A fitted model's guesses for real and hypothetical materials (not first-principles results):

compound & space group & system & functional & remark & result \\
\hline
RuO$_2$(101)/AgSbF$_6$(110) junction & - & - & ML-r²SCAN+rVV10 & this method failed a lab check & interface separation energy 0.78 J m⁻² \\
Ga2Si2O7 & C2/m & - & ML-r²SCANh & - & ε(0) 10.5 \\
TiCu$_2$PbSe$_4$ & P-42m & (101) face, from the bulk band edges & ML-r²SCAN+rVV10 & - & ionization energy 5.09 eV \\
Cu$_3$Te$_2$P$_3$Se$_3$S$_3$ & Cm & - & ML-DFT-r2SCAN & - & E$_{form}$ -0.14 eV atom⁻¹ \\
P-3m1 Ge2Sb2Te5(0001) on P42/nmc ZrO2(100) & - & - & ML-r²SCAN+rVV10 & this method failed a lab check & interface separation energy 0.44 J m⁻² \\
C$_{16}$H$_{14}$O$_4$ & P-1 & (100) face & ML-r²SCAN+rVV10 & - & ionization energy 5.36 eV \\
Tl/c-BN(110) Schottky junction & - & - & ML-DFT-r2SCAN & - & specific interface energy γ$_i$ 3.49 J m⁻² \\
1T-TaS$_2$/monolayer GeS & - & - & ML-r²SCAN+rVV10 & - & unrelaxed interfacial cleavage energy 0.33 J m⁻² \\
Ni$_3$Tl$_2$S$_4$ & Fmmm & Tl–Ni exchange defect, charge: 0 & ML-r²SCAN+rVV10 & - & formation energy of a close antisite pair 2.27 eV \\
Sr$_2$Ru$_3$O$_{10}$(110)/CaO(100) junction & - & - & ML-r²SCAN+rVV10 & this method failed a lab check & interface separation energy 0.86 J m⁻² \\
copper containing dissolved rhenium at 700 kelvin & - & - & ML-DFT-r2SCAN & - & Gibbs free energy of grain boundary segregation -0.26 eV \\
amorphous P82Ta18 & - & - & ML-DFT-r2SCAN & a learned potential made the glass & density ρ 5.72 g cm⁻³ \\
InAs/In$_{0.6875}$Al$_{0.1875}$Ga$_{0.125}$P heterojunction grown on In$_{0.6875}$Al$_{0.3125}$As(110) & - & - & ML-HSE06+SOC & this method failed a lab check & valence band step from In$_{0.6875}$Al$_{0.1875}$Ga$_{0.125}$P to InAs 0.52 eV \\
a-B$_2$O$_3$–P$_2$O$_5$ (66 mol% B$_2$O$_3$, 34 mol% P$_2$O$_5$) & - & - & ML-r²SCAN+rVV10 & a learned potential made the glass & density ρ 2.23 g cm⁻³ \\
amorphous ScO$_{0.33}$N$_{0.78}$ on InAs & - & - & ML-r²SCAN with hybrid band edges & a learned potential made the glass; this method failed a lab check & CBO (Sc$_1$O$_{0.33}$N$_{0.78}$ relative to InAs) 1.99 eV \\
Os$_4$O$_9$ & C2/c & (31-1) face & ML-DFT-r2SCAN & - & surface energy 1.40 J m⁻² \\